Approximate values from a learned model for real and hypothetical materials:

ML-r²SCAN gives Sr₁₀Sb₂IrO₁₇ (P1̄, no. 2) (calculated at 300 K) a phonon thermal conductivity of the isotopically pure crystal of 2.20 W/m-K. ML-r²SCAN predicts that NaTaWN4 (I-4) (at 300 K) has a phonon thermal conductivity of the isotopically pure crystal of 5.5 W/m-K.